# Approximate values from a learned model for possibly hypothetical materials

With ML-DFT (r2SCAN), we obtain for the (100) surface of Na6PdF8 (Fm-3m) a surface energy of 0.4 J/m2.

With ML-r2SCAN+rVV10, we obtain for YAgZnAs2 (10-11) (P3m1, no. 156) a surface energy of 0.7 J/m2.

Calculations on LiIn2Re2F15 (101) (C2/c, no. 15) with ML-r2SCAN+U yield a surface energy of 0.4 J/m2.

With ML-r2SCAN+rVV10, we obtain for Mg2B2SeS4 (0001) (P-3m1, no. 164) a surface energy of 0.1 J/m2.

Calculations on K2Li13CuSi4GeO18 (201) (Cc, no. 9) with ML-DFT (r2SCAN) yield a surface energy of 0.7 J/m2.

With ML-DFT (r2SCAN), we obtain for the (001) surface of TaTi5Sb4Se (Cm) a surface energy of 0.8 J/m2.

Calculations on the (100) facet of lithium gadolinium tungstate (LiGdW2O8) (P2/c, no. 13) with ML-DFT (r2SCAN) yield a surface energy of 0.5 J/m2.

Calculations on Ga6As4O15 (1-12) (P-1, no. 2) with ML-DFT (r2SCAN) yield a surface energy of 0.6 J/m2.